Machine-learning estimates, not calculations

ML-r²SCAN+rVV10 predicts that tetragonal BaTiO3(110)/KH(100) has a work of separation of 0.42 J/m².